Sr8V7TcO32 (space group P1) by ML-HSE06 → predicted electronic band gap 2.59 eV
ScCs3F6 (space group P2_1/c) by ML-HSE06 → predicted electronic band gap 8.54 eV
TlMgAsO4·6H2O (space group Pmn2_1) by ML-HSE06 → predicted electronic band gap 5.94 eV
CoTi3P2O12 (space group R-3c) by ML-HSE06 → predicted electronic band gap 0.55 eV
Ca8SrAs6 (space group R-3) by ML-HSE06 with spin-orbit coupling → predicted electronic band gap 1.82 eV
Cd4HfSiO8 (space group R3) by ML-HSE06 → predicted electronic band gap 2.86 eV
BaRbCN3 (space group I4/mcm) by ML-HSE06 → predicted electronic band gap 3.59 eV
ordered BeTe0.6Se0.4 (space group C2) by ML-HSE06 → predicted electronic band gap 2.90 eV
Ni2SnO4 (space group Pnma) by ML-HSE06 → predicted electronic band gap 2.61 eV
La2Hf2Zr2O11 (space group Cm) by ML-G0W0 with spin-orbit coupling → predicted electronic band gap 6.18 eV
Mo3Cu4NbP4S4 (space group Cmc2_1) by ML-GW (G0W0@HSE06) → predicted electronic band gap 0.44 eV
Ag2Pt2O7 (space group Fd-3m) by ML-HSE06 → predicted electronic band gap 0.00 eV